crystal; space group; system; method; remark; result
CaCd2Hg6F18; I4/mmm; -; ML-r2SCAN+rVV10; -; G-modulus 25 GPa
Ca2MgPaO6; Fm-3m; -; ML-r2SCAN meta-GGA; -; compression modulus 127 GPa
single-layer WSi2N4 on an Ag (100) electrode; -; -; ML-r2SCAN+rVV10 with HSE06 band edges; this method failed a lab check; Schottky barrier height for electrons 0.6 eV
Ta2PtS6 (2L); -; -; ML-r2SCAN+rVV10; this method failed a lab check; work of separation W_sep 0.34 J m-2
LaPt5 in contact with InAlAs2 (001); -; -; ML-r2SCAN with HSE06 band edges; this method failed a lab check; Schottky barrier height for electrons 0.6 eV
FrCo(SO4)2; P-1; -; ML-r2SCAN+U and HSE06; -; electronic dielectric constant 3.0
Nd4Fe2O9; P21/c; -; ML-r2SCAN meta-GGA; -; electronic dielectric constant 4.5
Ba2MoO5; Pnma; -; ML-r2SCAN meta-GGA; -; electronic dielectric constant 4.4
Ca4PdO6(01-12) slab; R-3c; -; ML-r2SCAN meta-GGA; -; surface energy 1.4 J m-2
Ho4CSe3; Cmmm; -; ML-r2SCAN meta-GGA; 4f levels left out; predicted energy band gap 0.0 eV
Pm-3m SrMg(111) on P-3m1 CaZn2As2(0001); -; -; ML-r2SCAN+rVV10; this method failed a lab check; W_sep 1.5 J m-2
AlAs/In0.5Al0.375Ga0.125P heterojunction on GaAs(001); -; -; ML-HSE06 with spin–orbit coupling; this method failed a lab check; VBO (AlAs − In0.5Al0.375Ga0.125P) 0.1 eV
K3NaRu2O8; C2/c; -; ML-r2SCAN meta-GGA; -; average electron effective mass 18 m₀
Sr3In3Zn2; P-3; -; ML-r2SCAN meta-GGA; -; unscreened plasma frequency 3.1 eV
CaGa2V; Cmcm; -; ML-r2SCAN meta-GGA; -; electron-phonon resistivity at 300 K 66 μΩ-cm
Pbcn FeAl3Si2(001) on P42/mnm SnO2(100); -; -; ML-r2SCAN+rVV10 with HSE06 band edges; this method failed a lab check; Schottky barrier height for electrons -0.6 eV
Mo2Fe21C6; Fm-3m; Mo–C antisite pair, charge: 0; ML-r2SCAN meta-GGA; -; formation energy of a close antisite pair 2.9 eV
La3Al electrode on a-SiO2; -; -; ML-r2SCAN meta-GGA; a learned potential made the glass; work of adhesion Wad for rigid separation 2.7 J m-2
CdSeO4; Fmmm; -; ML-r2SCAN+rVV10, quasi-harmonic to first order; -; αV/3 at room temperature (r2SCAN) 11 ppm/°C
In0.63Si0.32Ba0.05O1.64 glass; -; -; ML-r2SCAN+rVV10; a learned potential made the glass; energy of formation ΔEf -2.3 eV per atom
ordered In0.5Al0.5Te; Pm; -; ML-r2SCAN+rVV10; -; direction-averaged phonon thermal conductivity of the isotopically pure crystal at room temperature from the Boltzmann transport equation with r2SCAN 4 W m⁻¹ K⁻¹
amorphous C72N13Si15 at 3.125 g/cm³; -; -; ML-r2SCAN+rVV10; a learned potential made the glass; energy of formation ΔEf 0.3 eV per atom
Cmcm NiB(110) on P-3m1 PtTe2(0001); -; -; ML-r2SCAN+rVV10; this method failed a lab check; W_sep 1.4 J m-2
Al4N(211) slab; Pm-3m; -; ML-r2SCAN meta-GGA; -; surface energy 0.7 J m-2